ML estimates for known or invented materials:

According to ML-r²SCAN+U, MgCoSnF₆ (P312) has a largest on-site spin moment (sphere-integrated) of 2.63 μ_B.
At the ML-r²SCAN level, UCo₄P₂ (P4₂/mnm) shows a largest on-site spin moment (sphere-integrated) of 1.71 μ_B.
According to ML-r²SCAN, RuCo₂ (Cmcm) has a largest on-site spin moment (sphere-integrated) of 1.83 μ_B.
According to ML-r²SCAN+U, La₂Ga₂Co₂GePbO₁₂ (P2₁/c) has a largest on-site spin moment (sphere-integrated) of 2.55 μ_B.
At the ML-r²SCAN level, La₄RuAg₃ (P4/mmm) shows a largest on-site spin moment (sphere-integrated) of 0.30 μ_B.
At the ML-r²SCAN level, VRhSb (F4̄3m) shows a largest on-site spin moment (sphere-integrated) of 1.67 μ_B.
According to ML-r²SCAN+U, YVPo₂O₈ (P3̄m1) has a largest on-site spin moment (sphere-integrated) of 0.94 μ_B.
At the ML-r²SCAN+U+rVV10 level, KSrMnCl₅ (C2/c) shows a largest on-site spin moment (sphere-integrated) of 4.35 μ_B.
At the ML-r²SCAN+U level, RuCrO2 (R-3m) shows a largest on-site spin moment (sphere-integrated) of 2.49 μ_B.
At the ML-r²SCAN level, FeCu₉In₂ (P4/mmm) shows a largest on-site spin moment (sphere-integrated) of 3.15 μ_B.
At the ML-r²SCAN level, VAuRhCu (P2₁/m) shows a largest on-site spin moment (sphere-integrated) of 1.12 μ_B.
At the ML-r²SCAN+U level, AgMoF5 (P21/c) shows a largest on-site spin moment (sphere-integrated) of 1.11 μ_B.
According to ML-r²SCAN, Na2HfNpN4 (P2/m) has a largest on-site spin moment (sphere-integrated) of 1.01 μ_B.
At the ML-r²SCAN level, Mn₆Mo₅Fe (P1̄) shows a largest on-site spin moment (sphere-integrated) of 3.23 μ_B.
At the ML-r²SCAN level, MgOs₂B₄ (Immm) shows a largest on-site spin moment (sphere-integrated) of 0.31 μ_B.
According to ML-r²SCAN, CoAlSb2 (P-3m1) has a largest on-site spin moment (sphere-integrated) of 0.58 μ_B.
According to ML-r²SCAN, ZnHf₄Co₅ (P4/mmm) has a largest on-site spin moment (sphere-integrated) of 1.38 μ_B.
According to ML-r²SCAN, Mg₅RhIr₆ (Immm) has a largest on-site spin moment (sphere-integrated) of 0.77 μ_B.
According to ML-r²SCAN, Ba₃Na₃Sr₃LiNi₆N₇ (Immm) has a largest on-site spin moment (sphere-integrated) of 0.48 μ_B.
According to ML-r²SCAN+U, Rb₄Zn₃Mo₄RuF₂₄ (C2) has a largest on-site spin moment (sphere-integrated) of 1.82 μ_B.
At the ML-r²SCAN level, Sc2CoSn (P4/mmm) shows a largest on-site spin moment (sphere-integrated) of 1.49 μ_B.
According to ML-r²SCAN, CuVS₂ (P6₃/mmc) has a largest on-site spin moment (sphere-integrated) of 0.90 μ_B.
At the ML-r²SCAN+U level, MnOsO4 (P2/c) shows a largest on-site spin moment (sphere-integrated) of 3.77 μ_B.
At the ML-r²SCAN level, PtCoOsZn (F-43m) shows a largest on-site spin moment (sphere-integrated) of 1.88 μ_B.